Estimates from a network trained on simulations for real and hypothetical materials (not simulated directly):

ML-r2SCAN+rVV10 run on Co(0001)/Mo-ended MoC(0001) stack (remark: this method failed a lab check) finished: separation work = 4.88 J/m²